compound	symmetry	theory	result
NbTa2Ti2C5	R3m	ML-r2SCAN	density of states at the Fermi level 0.29 per eV per atom
Li6MnV2O6	P-3m1	ML-r2SCAN+U and HSE06	frequency of the highest polar LO mode 711 cm⁻¹
P-43m Cu3NbS4(110) on F-43m GaAs(110)	-	ML-r2SCAN+rVV10 with HSE06 band edges	conduction band step from GaAs to Cu3NbS4 0.5 eV
Sr2SiO5	Fddd	ML-r2SCAN+U	vibrational energy at 0 K 72 meV atom⁻¹